Properties predicted by machine learning for known or invented materials (not calculations)

I-42d ZnSiAs2(110) on P213 OsSi(100) was studied in ML-r2SCAN+rVV10 with HSE06 band edges, where its valence-band offset (film minus the substrate) equals -0.41 eV.